Sc6SiP2Se3 (space group C2/m, monoclinic) by ML-r²SCAN → Fermi-surface rms average of v_F 5.90 ×10⁵ m/s